Surrogate-model predictions for known or invented materials (not calculations)

Within ML-r2SCAN meta-GGA, amorphous Sb20As23Se57 (remark: a learned potential made the glass) is found to have a total dielectric constant (electronic + ionic) of 17.9.

Within ML-r2SCAN meta-GGA, a-W30B5N46H19 (mass density 2.419 g cm⁻³) (remark: a learned potential made the glass) is found to have a total dielectric constant (electronic + ionic) of 13.0.